ML estimates.

amorphous S₄₈Te₄₀As₇Se₅
functional: ML-r2SCAN+rVV10
remark: a learned potential made the glass
density: 4.13 g/cm³

amorphous HfO₂-ZrO₂-GeO₂ (molar ratio 45:28:27)
functional: ML-r2SCAN+rVV10
remark: a learned potential made the glass
density: 6.93 g/cm³